At the ML-r2SCAN+rVV10 level, Cs3GaCu3Si2At15 (P3) shows a hole eff. mass of 2.00 mₑ.
According to ML-r2SCAN+rVV10, Cs3As (Fm-3m) has a hole eff. mass of 1.08 mₑ.
According to ML-r2SCAN+U, Al₂Fe₃O₂₄Sb₆Ti (P1) has a hole eff. mass of 13.3 mₑ.
At the ML-r2SCAN+U level, BaPd2F8 (C2) shows a hole eff. mass of 5.0 mₑ.
According to ML-r2SCAN+rVV10, Ca₄In₃P₅SnTe₃ (P-1) has a hole eff. mass of 0.56 mₑ.
According to ML-DFT-r2SCAN, As₂GaO₁₂Ti₂Y (P312) has a hole eff. mass of 6.0 mₑ.
At the ML-r2SCAN+rVV10 level, USn2F8 (C2/m) shows a hole eff. mass of 16.8 mₑ.
According to ML-DFT-r2SCAN, Cs₄La₃O₁₂ScTi₂ (C2/m) has a hole eff. mass of 4.8 mₑ.
According to ML-r2SCAN+rVV10, without spin-orbit coupling, averaged at 300 K, over all directions, BeCaSe₂ (I-42d) has a direction-averaged hole mass of 0.71 mₑ.
At the ML-r2SCAN+U level, GaVMoO6 (P42nm) shows a hole eff. mass of 8.0 mₑ.
At the ML-DFT-r2SCAN level, BiPdO3 (P21/m) shows a hole eff. mass of 2.12 mₑ.
At the ML-DFT-r2SCAN level, AgCrSe₃Sr (P2₁/m) shows a hole eff. mass of 0.76 mₑ.
At the ML-r2SCAN+U level, F₄GeNi (P-1) shows a hole eff. mass of 4.2 mₑ.
According to ML-r2SCAN+rVV10, Ba2H6Ru3Br4F3 (P-1) has a hole eff. mass of 7.0 mₑ.
According to ML-r2SCAN+U, CuO₆SbZn₂ (P2₁2₁2₁) has a hole eff. mass of 6.4 mₑ.
At the ML-r2SCAN+rVV10 level, As₂GaGeLiSi₄ (P3m1) shows a hole eff. mass of 0.40 mₑ.